Estimated by a model fitted to DFT

crystal	functional	remark	interface separation energy [J/m^2]
Pm-3m TaIr3(111) on Fm-3m HfC(100)	ML-estimated r²SCAN+rVV10	-	3.24
Nb (100) [Im-3m] on Ca4As2O (001) [I4/mmm]	ML-estimated r²SCAN+rVV10	this method failed a lab check: work of separation	1.42
W (100) [Im-3m] on Zr2InN (0001) [P6_3/mmc]	ML-estimated r²SCAN+rVV10	-	4.61
MgTe2 (100) [Pa-3] on AlF3 (01-12) [R-3c]	ML-estimated r²SCAN+rVV10	-	0.93